Machine-learning estimates, not calculations

film of HfH$_2$(101) on IrGe(001)
functional: surrogate r2SCAN+rVV10
separation work: 3.15 J/m^2

Y$_2$SiO$_5$(001)/TiAl(101) interface
functional: surrogate r2SCAN+rVV10
remark: this method failed a lab check: a work of adhesion's change between two substrates
ideal work of separation (W$_{sep}$): 1.23 J/m^2

SrVO$_3$(110)/Cd(0001) interface
functional: surrogate r2SCAN+rVV10
remark: this method has passed no lab check, and failed one on pairs that react
ideal work of separation (W$_{sep}$): 0.58 J/m^2

AgMg(110) on V-ended VB2(0001) (aluminium diboride structure)
functional: surrogate r2SCAN+rVV10
remark: this method has passed no lab check, and failed one on pairs that react
ideal work of separation (W$_{sep}$): 3.23 J/m^2

Fm-3m Pt(111) on I4/mmm ZrAl3(001)
functional: surrogate r2SCAN+rVV10
separation work: 5.11 J/m^2

film of TaN(11$\bar{2}$0) [P$\bar{6}$2m] on NbSb$_2$(20$\bar{1}$)
functional: surrogate r2SCAN+rVV10
separation work: 0.87 J/m^2

film of TaSi$_2$(10$\bar{1}$0) on MgWO$_4$(010)
functional: surrogate r2SCAN+rVV10
remark: this method failed a lab check: work of separation
separation work: 1.19 J/m^2

Ti-ended PbTiO$_3$(100)/Re(0001) interface
functional: surrogate r2SCAN+rVV10
remark: this method failed a lab check: a work of adhesion's change between two substrates
ideal work of separation (W$_{sep}$): 2.03 J/m^2

film of NbGe$_2$(0001) on RuAl(111)
functional: surrogate r2SCAN+rVV10
separation work: 4.47 J/m^2

film of PrOBr(001) on ZnO(10$\bar{1}$0)
functional: surrogate r2SCAN+rVV10
separation work: 0.39 J/m^2

film of LaBO$_3$(011) on MoSe$_2$(0001)
functional: surrogate r2SCAN+rVV10
separation work: 0.41 J/m^2

film of TiAlN$_2$(110) [rock salt (100)] on GeF$_2$(011)
functional: surrogate r2SCAN+rVV10
remark: this method failed a lab check: work of separation
separation work: 1.23 J/m^2